# Surrogate-model predictions for materials that may not exist (not calculations)

Calculations on Hf₂Zr₃Sb₃ (space group P6₃/mcm) with ML-r2SCAN meta-GGA yield an energy of formation of -0.66 eV per atom. Calculations on Sm₅Zn₄In (space group P4/mmm) with ML-r2SCAN meta-GGA yield a shear modulus of 31.8 GPa. Calculations on Li₄MgO₄ (space group P1̄) (at T = 300 K) with ML-r2SCAN meta-GGA yield an isotopically pure lattice thermal conductivity of 6.6 W/(m K). With ML-r2SCAN meta-GGA, we obtain for the (112) surface of La3ZrPd12 (space group P4/mmm) a surface energy of 1.39 J/m².